Surrogate-model predictions

Calculations on PtMg2Eu [No. 63] with ML-PBEsol+SOC yield a ρ(300 K) of 24.7 micro-ohm cm.
Calculations on Mg8Sb7PPd14 [No. 71] with ML-PBEsol+SOC yield a ρ(300 K) of 34.9 micro-ohm cm.
Calculations on Ni2TiN2 [P-3m1] with ML-r2SCAN yield a ρ(300 K) of 36.1 micro-ohm cm.
Calculations on La3Ce2Se5 [No. 166] with ML-r2SCAN yield a ρ(300 K) of 38.9 micro-ohm cm.
Calculations on Ta3V3In6Ir10Rh6 [Pmma] with ML-PBEsol yield a ρ(300 K) of 40.6 micro-ohm cm.
Calculations on InVTi5Y2N2 [No. 123] with ML-r2SCAN yield a ρ(300 K) of 79 micro-ohm cm.
Calculations on Rh2AgIn6Sc3Mg21 [No. 164] with ML-r2SCAN yield a ρ(300 K) of 26.5 micro-ohm cm.
Calculations on InZnTa3 [No. 2] with ML-r2SCAN yield a ρ(300 K) of 50 micro-ohm cm.